# Properties predicted by machine learning for real and hypothetical materials

W10H10Br4MnN2 in C2/c, #15 | ML-r2SCAN+rVV10 | zero point energy 106 meV/atom
MgZnBiPtO6 in Pm, #6 | ML-r²SCAN | zero point energy 62.2 meV/atom
Zn3ScGaO6 in R3m, #160 | ML-r²SCAN | zero point energy 64.2 meV/atom
Sr2Cr2O7 in P-1, #2 | ML-r2SCAN+U | zero point energy 66.4 meV/atom
CsPrHgTe3 in Cmcm | ML-r2SCAN+rVV10 | zero point energy 14.9 meV/atom
CaCu2V2O8 in P2_1/c, #14 | ML-r2SCAN+U | zero point energy 70.6 meV/atom
K3B6O10F in R3m, #160 | ML-r²SCAN | zero point energy 110 meV/atom
Ba3Na2Cd3Au6Se5S16 in I222, #23 | ML-r2SCAN+rVV10 | zero point energy 30.8 meV/atom
Zr3Fe2CoCuF21 in Cc, #9 | ML-r2SCAN+U | zero point energy 50.2 meV/atom
K2V3O8 in P4bm | ML-r2SCAN+U | zero point energy 68.4 meV/atom
YWN3 in R3c | ML-r²SCAN | zero point energy 69.2 meV/atom
Sr3CeMnCrO8 in Amm2, #38 | ML-r2SCAN+U | zero point energy 56.8 meV/atom
CaRh in Pm-3m, #221 | ML-r²SCAN | zero point energy 25.7 meV/atom
Na2La2Ag(BO3)3 in Amm2 | ML-r²SCAN | zero point energy 83 meV/atom
ScPtY in F-43m, #216 | ML-r²SCAN | zero point energy 24.3 meV/atom
Sr5Ba3S8 in R-3m, #166 | ML-r2SCAN+rVV10 | zero point energy 27.8 meV/atom
Ra3Mg6Ge2Rh3O19 in Immm, #71 | ML-r²SCAN | zero point energy 66.0 meV/atom
Ba2SrSO6 in I-42m, #121 | ML-r²SCAN | zero point energy 66.2 meV/atom
Ba2Mg(BO3)2 in R-3m, #166 | ML-r²SCAN | zero point energy 85 meV/atom
BiMg3S4 in P63/mmc | ML-r²SCAN | zero point energy 38.1 meV/atom
AuCuZnRbTe4 in R-3m, #166 | ML-r2SCAN+rVV10 | zero point energy 18.0 meV/atom
Ba5Te4Se in Immm | ML-r2SCAN+rVV10 | zero point energy 15.4 meV/atom
Li2Hg4C3O9 in P2/m, #10 | ML-r²SCAN | zero point energy 88 meV/atom
SrZnCdF6 in P312, #149 | ML-r2SCAN+U | zero point energy 41.8 meV/atom